ScMg2Co3 (P4/mmm) by ML-r2SCAN => shear modulus G 54 GPa
SbPSe (P21/c) by ML-r2SCAN+rVV10, quasi-harmonic to first order => αV/3 at room temperature (r2SCAN) 17 ppm/K
Pt4NiTa (P63), (11-20) slab by ML-r2SCAN => energy of hydrogen adsorption with the regularized-restored SCAN (r²SCAN) functional -0.7 eV
amorphous Sn79Ta11W10 oxide by ML-r2SCAN with HSE06's shift (remark: a learned potential made the glass; this method failed a lab check) => estimated Tauc band gap 3.2 eV
In8Ag2Cu3 (Cmmm) by ML-PBEsol => ΔHf 0.0 eV per atom
La2Ni3CuSn4 (P-4m2) by ML-r2SCAN => estimated band gap Eg 0.0 eV
film of Ti5Al2C3 (0001) [R-3m] on CaGa4O7 (100) [C2/c] by ML-r2SCAN+rVV10 with HSE06 band edges (remark: this method failed a lab check) => n-SBH 0.3 eV
TiS2 (R-3m), P on S's site by ML-r2SCAN+rVV10 with HSE06 band edges (remark: further charges may be stable) => (0/-) level relative to the valence band maximum 0.1 eV
non-crystalline Si0.129C0.871:H (30 at.% H, ρ = 2.274 g/cm³) by ML-r2SCAN+rVV10 (remark: a learned potential made the glass) => elastic modulus 198 GPa
β-Ga1.25Al0.75O3–β-Al1.25In0.25Ga0.5O3 heterointerface on a (−201) β-Ga2O3 substrate by an ML model of a dielectric-dependent hybrid + spin-orbit coupling (remark: this method failed a lab check) => conduction-band edge of β-Al1.25In0.25Ga0.5O3 above that of β-Al0.75Ga1.25O3 0.2 eV
Sn8H10CdClN5O2Se2 (P21) by ML-r2SCAN+rVV10 => hole mass 2.0 mₑ
germanium carbide (Fm-3m) by ML-r2SCANh => static εr 41